(1 0 0)-oriented tetragonal SrPt4B4 surface (space group P4_2/n) by an ML model of the study of adsorption in HSE06 (starting from r2SCAN's structures) => adsorption energy of H by HSE06 -0.3 eV
(1 1 0)-oriented cubic Ta3Te surface (space group Pm-3n) by an ML model of the study of adsorption in HSE06+D4 (starting from r2SCAN's structures) => adsorption energy of O by HSE06+D4 -2.7 eV
(11-23)-oriented rhombohedral SrPdAgZn surface (space group R3m) by an ML model of the study of adsorption in HSE06 (starting from r2SCAN's structures) => adsorption energy of S by HSE06 -1.9 eV
CaCuZn3 (space group Cmcm), (010) surface by ML-RPBE => adsorption energy of CO by RPBE -0.5 eV
(1 0 1)-oriented tetragonal Hf2MnAl surface (space group P4/mmm) by ML-r²SCAN => adsorption energy of H by r2SCAN -1.1 eV
(2 0 -1)-oriented monoclinic Zr2Si6Cu surface (space group C2/m) by ML-RPBE => adsorption energy of O by RPBE -1.0 eV
NiPd (space group R-3m), (0001) surface by ML-RPBE => adsorption energy of H by RPBE -0.2 eV
(1 0 0)-oriented monoclinic Co7SiPd2Pt10 surface (space group Cm) by ML-RPBE => adsorption energy of H by RPBE -0.3 eV
LiMn4C3 (space group P4/mmm), (111) surface by ML-RPBE => adsorption energy of H by RPBE -0.5 eV
(0 0 1)-oriented triclinic PbBi25MgThSe18S3 surface (space group P1) by ML-r²SCAN => adsorption energy of NH3 by r2SCAN -0.7 eV
(0 1 0)-oriented monoclinic Ga2AlAsSe3 surface (space group Cm) by ML-RPBE => adsorption energy of H by RPBE 0.4 eV
(1 1 1)-oriented tetragonal Ca4Zn2InAgPd2 surface (space group P4/nmm) by ML-RPBE => adsorption energy of N by RPBE -0.1 eV